Neural-network predictions for materials that may not exist (not first-principles results).

At the ML-r2SCAN meta-GGA level, Y5Ni2As5Pt3O5(21-30) surface (P-6m2, No. 187) shows a surface energy of 1.08 J/m². According to ML-r²SCAN and r²SCAN+rVV10, Rb6PuMg4Cd3Cl24 (C2/m, No. 12) has a static dielectric constant of 7.0. According to ML-r2SCAN meta-GGA, Li4IrAu2 (R-3m) has a predicted band gap of 0.00 eV. According to ML-r²SCAN+U+rVV10, MgCu3Ge8O20 (C2/m, No. 12) has a formation energy of -1.74 eV per atom. According to ML-r2SCAN meta-GGA, BaAs2O6(021) surface (Pmc21, No. 26) has a surface energy of 0.64 J/m². According to ML-r2SCAN meta-GGA, HfTiSnGeF12 (R3, No. 146) has a bulk modulus of 11.8 GPa. According to ML-r2SCAN meta-GGA, Fr3Cs3Ca2Zn2Cd2Cl18 (P-3m1) has a hole mass of 4.0 m_e. At the ML-r2SCAN meta-GGA level, Ta4VMo4P3O24 (P-1, No. 2) (remark: without LO-TO splitting) shows a highest zone-center phonon of 1082 cm⁻¹. At the ML-r2SCAN meta-GGA level, Sn in dilute solid solution in Sc (P6/mmm, No. 191) shows a heat of solution from its element of -1.77 eV. At the ML model of the study of adsorption in HSE06 (starting from r²SCAN+rVV10's structures) level, SnCoO4(100) surface (Cmmm, No. 65) shows an adsorption energy of CO by HSE06 of -0.92 eV. At the ML-HSE06 hybrid DFT level, Bi2OSe2 (Amm2, No. 38) shows a predicted band gap of 1.29 eV. According to ML-r²SCAN+rVV10, a-SiSrOx (Si:Sr = 75:25) (remark: a learned potential made the glass) has a formation energy of -3.09 eV/atom. At the ML-HSE06 hybrid DFT level, CuCrO4 (Cmcm, No. 63) shows an electronic permittivity of 4.66. According to ML-r2SCAN meta-GGA, LaSbSi3 (Cmce, No. 64) has a phonon-limited resistivity at 300 K of 32.9 μΩ cm. According to ML-r2SCAN meta-GGA, RhAu3 (P6/mmm, No. 191) has a predicted band gap of 0.00 eV. At the ML-r2SCAN meta-GGA level, neutral V_Ni in NiCdSn (F-43m, No. 216) (nickel chemical potential at its upper limit) shows a formation energy of 0.53 eV. According to ML-r2SCAN meta-GGA, Sr2ZnMoO6(100) surface (I4/m, No. 87) has an ionization energy of 5.92 eV. According to ML-r2SCAN meta-GGA, amorphous hafnium silicon tantalum oxide (Si/(Hf+Si+Ta) = 0.13, Ta/(Hf+Si+Ta) = 0.05) (remark: a learned potential made the glass) has a static dielectric constant of 16.6. According to ML-r²SCAN+rVV10 with HSE06 band edges, Pm-3m FeNi3(100) on Fm-3m NaCl(100) (remark: this method failed a lab check) has an electron barrier of 1.98 eV. According to ML-r2SCAN meta-GGA, a NbSi2/ZnO(0001) Schottky contact has an interface energy of -0.11 J/m². At the ML-r²SCAN+rVV10 level, TiAl(101) on WSi2(101) (remark: this method failed a lab check) shows a work of separation of 3.60 J/m². According to ML-r2SCAN meta-GGA, amorphous Ge39As8Se35Te18 (remark: a learned potential made the glass) has a static dielectric constant of 17.5. According to ML-r²SCAN+rVV10 with HSE06 band edges, Im-3m V(110) on P63mc PbI2(0001) [4H polytype] (remark: this method failed a lab check) has an electron barrier of 0.38 eV. According to ML-HSE06 hybrid DFT, Fr2CuH4(301) surface (P42/mnm, No. 136) (from the bulk band edges) has an ionization energy of 4.07 eV. According to ML-r2SCAN meta-GGA, a HfAl3/Si(111) Schottky contact has an interface energy of 1.10 J/m². According to ML-r2SCAN meta-GGA, Ba8MgSn7O16(001) surface (Cm, No. 8) has an ionization energy of 3.41 eV. According to ML-r²SCAN+rVV10, W(110) on SiC(11−20) (4H structure) (remark: this method failed a lab check) has a work of separation of 4.03 J/m². At the ML-r²SCAN+rVV10 level, orthorhombic YGe(111) on top of orthorhombic CoAsS(010) (remark: this method failed a lab check) shows a work of separation of 1.74 J/m². According to an ML model of the study of adsorption in HSE06 (starting from r²SCAN's structures), BaGeAs2(110) surface (I-42d, No. 122) has an adsorption energy of CO by HSE06 of -0.37 eV. At the ML-r2SCAN meta-GGA level, Li4Sm3Ge4 (Immm) shows a plasma energy in r2SCAN of 2.70 eV. According to ML-r²SCAN+rVV10, Rb9CaGa2P6Pt3 (P1, No. 1) has a plasma frequency of 0.92 eV. According to ML-r2SCAN meta-GGA, Hf12Mn3AlGe2Rh6 (P4/mmm, No. 123) has a plasma frequency of 2.84 eV.